ML estimates for known or invented materials (not first-principles results).

AuCs3Fr6Se3F24 (P21/m) was studied in ML-r2SCAN with spin–orbit coupling, where its band gap Eg including spin-orbit coupling (r2SCAN) equals 2.6 eV.
In6YSb3Cl8O12 (Pmm2) was studied in ML-r2SCAN with spin–orbit coupling, where its band gap Eg including spin-orbit coupling (r2SCAN) equals 2.2 eV.
Within ML-r2SCAN with spin–orbit coupling, WZnMg2N4 (I-42m) is found to have a band gap Eg including spin-orbit coupling (r2SCAN) of 2.6 eV.
TiCaSeO5 (P21/m) was studied in ML-r2SCAN with spin–orbit coupling, where its band gap Eg including spin-orbit coupling (r2SCAN) equals 3.2 eV.